- Cs₂KAg₃As₂ (R3̄m): ML-r2SCAN+rVV10 formation energy from the elements -0.44 eV/atom
- AgMg(110) on MgCO3(10−14) (calcite structure): ML-r2SCAN+rVV10 (remark: this method failed a lab check) separation work 0.50 J m-2
- largely disordered MoHf on amorphous HfO2: ML-r2SCAN meta-GGA (remark: a learned potential made the glass; this method failed a lab check) eWF 3.63 eV
- non-crystalline CaSbTeSe (atomic ratio Ca:Sb:Te:Se = 20:27:29:24): ML-r2SCAN+rVV10 (remark: a learned potential made the glass) mass density (ρ) 5.07 g/cc